Approximate values from a learned model for real and hypothetical materials:

Sr3Ca3La2CuS6O4 (P21/c, monoclinic)
functional: ML-DFT-r2SCAN
ε_ion: 13

Cs2RuCl2F4 (Fmmm, orthorhombic)
functional: ML-DFT-r2SCAN
ε_ion: 3.0